Machine-learning estimates, not calculations

monoclinic ZrO2 in P21/c, C on Zr's site next to N on O's site
functional: surrogate HSE06
remark: shallow levels aren't counted
(4+/3+) CTL above the VBM: 1.21 eV

diamond cubic Si in Fd-3m, Cl on Si's site next to interstitial O
functional: ML-estimated HSE06
remark: shallow levels aren't counted
(+/0) CTL above the VBM: 0.94 eV

monoclinic HfO2 in P2_1/c, lithium replacing hafnium next to interstitial hydrogen
functional: estimated HSE06
pairing energy (neutral pair from neutral constituents, isolated defects minus complex): 5.42 eV

α-GaN, niobium replacing gallium next to scandium replacing gallium
functional: ML-HSE06
pairing energy (Nb_Ga^2+ + Sc_Ga^0 → (Nb_Ga-Sc_Ga)^2+, isolated defects minus complex): 0.2 eV

zincblende ZnSe, fluorine replacing selenium next to tungsten replacing zinc
functional: ML-HSE06
remark: shallow levels aren't counted
(2+/+) CTL above the VBM: 1 eV

zincblende ZnS, interstitial tin diffusion, doubly positive
functional: ML-r2SCAN
migration barrier: 1.01 eV

α-quartz GeO2, interstitial boron diffusion, singly negative
functional: ML-estimated r2SCAN
migration barrier: 2.08 eV

zincblende InP, interstitial aluminum diffusion, singly positive
functional: surrogate r2SCAN
migration barrier: 1.22 eV

w-AlN, iron replacing aluminum next to iron replacing aluminum
functional: estimated HSE06
pairing energy (Fe_Al^- + Fe_Al^- → (Fe_Al-Fe_Al)^2-, isolated defects minus complex): -0.31 eV

beta-Ga2O3 in C2/m, strontium replacing gallium next to interstitial chromium
functional: estimated HSE06
pairing energy (Fermi level at the host's own trapped hole's level, isolated defects minus complex): 0.45 eV

wurtzite BeO, interstitial chromium diffusion, triply positive
functional: ML-predicted r2SCAN
migration barrier: 2.26 eV

Si2N2O in Cmc21, Sn on Si's site next to Sr on Si's site
functional: ML-HSE06
pairing energy (EF at the VBM, isolated defects minus complex): 0.44 eV

low quartz (SiO2), sodium replacing silicon next to interstitial iron
functional: estimated HSE06
remark: shallow levels aren't counted
(+/0) CTL above the VBM: 2.36 eV

zincblende AlAs, interstitial tin diffusion, net charge 0
functional: ML-predicted r2SCAN
migration barrier: 0.87 eV

h-BN in P6_3/mmc, tin replacing boron next to interstitial beryllium
functional: ML-estimated HSE06
pairing energy (neutral pair from neutral constituents, isolated defects minus complex): 2.25 eV

beta-Si3N4, phosphorus replacing silicon next to rhenium replacing silicon
functional: surrogate HSE06
pairing energy (P_Si^- + Re_Si^2- → (P_Si-Re_Si)^3-, isolated defects minus complex): 0.65 eV

bixbyite Y2O3, diffusion of the As_Y-Vac_Y complex, singly negative
functional: ML-estimated r2SCAN
migration barrier: 2.74 eV

4H-SiC in P6_3mc, bismuth replacing carbon next to interstitial manganese
functional: surrogate HSE06
remark: shallow levels aren't counted
(+/0) CTL above the VBM: 2.2 eV

2H-WSe2, fluorine replacing selenium next to interstitial sodium
functional: ML-predicted HSE06
pairing energy (neutral pair from neutral constituents, isolated defects minus complex): 0.74 eV

orthorhombic YF3, interstitial chromium diffusion, triply positive
functional: ML-predicted HSE06
migration barrier: 1.91 eV

TiO2 in I41/amd, Ge migration by the interstitial mechanism, anatase, charge 0
functional: ML-HSE06
migration barrier: 1.03 eV

fluorite CaF2, fluorine self-interstitial next to interstitial nickel
functional: ML-predicted HSE06
pairing energy (EF at the CBM, isolated defects minus complex): -0.22 eV

alpha-Al2O3 in R-3c, aluminum vacancy defect next to interstitial copper
functional: ML-predicted HSE06
pairing energy (EF at the VBM, isolated defects minus complex): 0.18 eV

wurtzite ZnO in P6_3mc, indium replacing zinc next to interstitial vanadium
functional: surrogate HSE06
pairing energy (In_Zn^+ + vanadium_i^+ → (In_Zn-vanadium_i)^2+, isolated defects minus complex): -0.5 eV